These calculated values have been blurred a little, so none is exact

| Compound | Symmetry | Case | Method | Remark | Result |
|---|---|---|---|---|---|
| baddeleyite-type HfO2 | - | Ba_Hf–Ti_Hf center | approximate HSE06 hybrid DFT | the host may rearrange around Ba_Hf–Ti_Hf(0); the host may rearrange around Ba_Hf(0) | pair binding energy ((Ba_Hf-Ti_Hf)^{0} formed from Ba_Hf^{0} + Ti_Hf^{0}, positive = bound) 1.02 eV |
| ordered Hf0.5Zr0.5O2 | Pc, #7 | C_O–H_i center, atomically ordered alloy | approximate HSE06 hybrid DFT | - | pair binding energy ((C_O-H_i)^{-1} formed from C_O^{-2} + H_i^{+1}, positive = bound) 1.4 eV |
| hexagonal BN | - | Be_B–Be_B center | approximate HSE06 hybrid DFT | - | pair binding energy ((Be_B-Be_B)^{-2} formed from Be_B^{-1} + Be_B^{-1}, positive = bound) -1.22 eV |
| alpha-quartz SiO2 | P3221 | B on Si's site next to N on O's site | approximate HSE06 hybrid DFT | - | pair binding energy ((B_Si-N_O)^{+1} formed from B_Si^{0} + N_O^{+1}, positive = bound) 2.5 eV |